Estimates for ideal, clean interfaces

AlTaO₄(010) covered by Tl(101̄1) by ML-estimated r2SCAN+rVV10 (remark: this method failed a lab check: work of separation) => work per unit area to separate the interface into two free surfaces 0.56 J m-2
Ru₅Si₃(010) covered by Pd(110) by ML-estimated r2SCAN+rVV10 => work per unit area to separate the interface into two free surfaces 4.22 J m-2
LaPt₂(110) covered by Ti₂AlC(0001) by ML-estimated r2SCAN+rVV10 => work per unit area to separate the interface into two free surfaces 3.93 J m-2
I41md NbAs(001) on Im-3m Ta(110) by ML-estimated r2SCAN+rVV10 => work per unit area to separate the interface into two free surfaces 4.97 J m-2